# Estimates from a network trained on simulations for real and hypothetical materials

[ML-r²SCAN+rVV10 with HSE06 band edges] Ho2O2Se (0001)/HfS2 (0001) heterojunction (remark: 4f levels left out): ΔE_v (Ho2O2Se relative to HfS2) = 1.5 eV